Rough figures, taken from calculations and perturbed at random

Calculations on the fluorine–fluorine complex (F(N)–F(N)) in wurtzite GaN with approximate HSE06 yield a binding energy E_b (positive = bound) for neutral defects of 1.37 eV. With approximate HSE06, we obtain for Al on Hf's site next to C on O's site in HfZrO4 (Pc) (an ordered alloy) a binding energy E_b (positive = bound) for Al(Hf)[−] + C(O)[+] → (Al(Hf)–C(O))[0] of 1 eV. Calculations on the vacancy–magnesium complex (V(Al)–Mg(Al)) in wurtzite AlN (P63mc) with approximate HSE06 (remark: Mg_Al–v_Al can rearrange into a lower defect; v_Al can rearrange into a lower defect) yield a binding energy E_b (positive = bound) for Mg(Al)[−] + V(Al)[2−] → (Mg(Al)–V(Al))[3−] of -0.95 eV. Calculations on the nitrogen–aluminum complex (N(O)–Al(Si)) in O4 Si1 Zr1 (I41/amd) with approximate HSE06 (remark: the host may rearrange around Al_Si–N_O(+2)) yield a binding energy E_b (positive = bound) for Al(Si)[−] + N(O)[3+] → (Al(Si)–N(O))[2+] of 3.69 eV. With approximate r2SCAN, we obtain for diffusion of interstitial fluorine in orthorhombic NiSi a migration energy barrier along the [0 1 0] direction of 0.67 eV. With approximate HSE06, we obtain for the fluorine–fluorine complex (F(O)–F(O)) in α-quartz SiO2 (remark: the host may rearrange around F_O(0)) a binding energy E_b (positive = bound) for neutral defects of 2.99 eV. With approximate HSE06, we obtain for the silicon–gallium complex (Si(Zn)–Ga(Zn)) in wurtzite ZnO a binding energy E_b (positive = bound) for neutral defects of -0.94 eV. Calculations on Ga on Al's site next to interstitial O in α-Al2O3 (R-3c) with approximate HSE06 yield a binding energy E_b (positive = bound) for Ga(Al)[0] + O(i)[2−] → (Ga(Al)–O(i))[2−] of 0.29 eV. With approximate r2SCAN, we obtain for In migration by the interstitial mechanism in GeO2 (P42/mnm) (rutile, charge +3) (remark: In r2SCAN a form with the displaced host atom further from the guest, or the host further rearranged, lies up to 0.5 eV below the lowest compact form) a migration energy barrier along the [0 0 1] direction of 0.55 eV. Calculations on diffusion of interstitial zirconium in ordered crystalline InGaZnO4 (net charge +4) with approximate HSE06 (remark: In r2SCAN a form with the displaced host atom further from the guest, or the host further rearranged, lies up to 0.9 eV below the lowest compact form) yield a migration energy barrier along the [0 1 0] direction of 1.58 eV. Calculations on the tantalum–strontium complex (Ta(Hf)–Sr(Hf)) in monoclinic HfO2 (P21/c) with approximate HSE06 yield a binding energy E_b (positive = bound) for n-type limit, E_F = E_c of -0.31 eV. With approximate HSE06, we obtain for the sulfur–chlorine complex (S(O)–Cl(O)) in beta-Ga2O3 a (3+/+) defect level above the top of the valence band of 1.65 eV. Calculations on diffusion of interstitial carbon in bixbyite Sc2O3 (net charge +4) with approximate r2SCAN yield a migration barrier in all three dimensions of 2.23 eV. With approximate HSE06, we obtain for the hydrogen–indium complex (H(i)–In(Ge)) in diamond-cubic Ge a binding energy E_b (positive = bound) for neutral defects of 1.03 eV. With approximate HSE06, we obtain for Al on Si's site next to P on Si's site in diamond cubic Si (Fd-3m) a binding energy E_b (positive = bound) for neutral defects of 1.94 eV. With approximate HSE06, we obtain for B on N's site next to Mg on B's site in h-BN (P63/mmc) a binding energy E_b (positive = bound) for B(N)[0] + Mg(B)[−] → (B(N)–Mg(B))[−] of 1.91 eV.